crystal  space group  case  method  defect formation energy [eV]
Mg3ZnCd3S7  #148  neutral sulfur vacancy defect, S-rich  ML-r²SCAN  3.1
AgBe2AlTe4  I-42m  neutral Ag vacancy, Ag-rich  ML-r2SCAN+rVV10  0.6